the (11-21) Hf6 Nb2 Pd1 surface in P-3m1 was studied in ML-r2SCAN, where its WF equals 3.97 eV.
A dilute Sr solute in alpha-tantalum was studied in ML-r2SCAN, where its solution energy E_sol (elemental solute reference) equals 4.22 eV.
Within ML-RPBE, the (100) B6 Ta3 Zr1 surface in Amm2 is found to have an E_ad of H using RPBE of -0.97 eV.
Cr1 Ho2 O6 S4 Sn2 in P-1 was studied in ML-r²SCAN+rVV10, where its K_0 equals 99 GPa.
(Bi₂O₃)₀.₆₉(Nb₂O₅)₀.₃₁ glass was studied in ML-r²SCAN+rVV10 (remark: a learned potential made the glass), where its density (d) equals 7.35 g/cm3.
C₂₂H₃₂Po₄ in P-1 was studied in ML-r²SCAN+rVV10, where its hole effective mass equals 2.11 m_0.
Within ML-r2SCAN, the (111) Cr1 Pt1 Zr2 surface in P4/mmm is found to have a γ_surf of 1.70 J/m2.
Within ML-r2SCAN, YSiGePt2 in C2/m is found to have a predicted band gap of 0.00 eV.
Within ML-r²SCANh, Na₃SbS₄ (sodium thioantimonate) in P2/c (remark: without LO-TO splitting) is found to have an ω_max(Γ) of 355 cm⁻¹.
the (11-20) Al1 F1 Ge2 Se2 surface in R3m was studied in ML-r²SCAN+rVV10, where its γ_surf equals 0.74 J/m2.
a stack with a mixed oxide of tantalum (75%) and calcium (25%) between amorphous SiO₂ and amorphous HfO₂ was studied in ML-r2SCAN (remark: a learned potential made the glass; this method failed a lab check; the HfO2 is largely crystalline), where its threshold voltage shift ΔV_th equals -0.316 V.
Within ML-r2SCAN, Cu and Mg on each other's sites in Cu1 F6 Mg1 in P-1 (charge: 0) is found to have an energy required to interchange two atoms on nearby lattice sites of 0.80 eV.